Rough figures, taken from calculations and perturbed at random

According to approximate HSE06, N substituting for O directly beside Ti substituting for Hf in HfO2 [Pca21] has a complex binding energy for total charge -5 of -0.85 eV.